{"formula": "Ta(110) on ZnAl2O4(001) (spinel structure)", "xc": "ML-r2SCAN+rVV10 with HSE06 band edges", "n-SBH [eV]": 1.91}
{"formula": "CuZn(110) on SiO2(110) (rutile structure)", "xc": "ML-r2SCAN+rVV10 with HSE06 band edges", "n-SBH [eV]": 3.31}
{"formula": "Pd(111)/K-terminated KMgF3(001) stack", "xc": "ML-r2SCAN+rVV10 with HSE06 band edges", "n-SBH [eV]": 5.92}
{"formula": "Zn(0001)/PbF2(110) stack", "xc": "ML-r2SCAN+rVV10 with HSE06 band edges", "n-SBH [eV]": 2.15}
{"formula": "Pt(111) on YOF(0001) (rhombohedral oxyfluoride structure)", "xc": "ML-r2SCAN+rVV10 with HSE06 band edges", "n-SBH [eV]": 4.34}
{"formula": "RuAl(110)/LiF(110) stack", "xc": "ML-r2SCAN+rVV10 with HSE06 band edges", "n-SBH [eV]": 5.74}
{"formula": "Ni(001)/BaSO4(100) stack", "xc": "ML-r2SCAN+rVV10 with HSE06 band edges", "n-SBH [eV]": 3.23}
{"formula": "Ti(0001) on BeAl2O4(101) (olivine structure)", "xc": "ML-r2SCAN+rVV10 with HSE06 band edges", "n-SBH [eV]": 3.66}